Estimates from a network trained on simulations for possibly hypothetical materials (not calculations):

Calculations on non-crystalline Sc–O (82 at.% Sc and 18 at.% O, mass density 2.377 g cm⁻³) with ML-r2SCAN+rVV10 (remark: a learned potential made the glass) yield a formation energy E_f of -0.95 eV/atom.
With ML-r2SCAN+rVV10, we obtain for non-crystalline HfTeAlOx (Hf:Te:Al = 58:28:14) (remark: a learned potential made the glass) a formation energy E_f of -2.90 eV/atom.
Calculations on non-crystalline SiBC (atomic ratio Si:B:C = 27:51:22, mass density 1.852 g cm⁻³) with ML-r2SCAN+rVV10 (remark: a learned potential made the glass) yield a formation energy E_f of 0.41 eV/atom.
Calculations on non-crystalline Ti–B (13 at.% Ti and 87 at.% B) with ML-DFT (r2SCAN) (remark: a learned potential made the glass) yield a formation energy E_f of -0.20 eV/atom.